In$_6$Zn$_2$Ca$_4$O$_{15}$ (space group Pnma, #62) by ML-r²SCAN → α$_V$/3 at room temperature 9.0 ×10⁻⁶ K⁻¹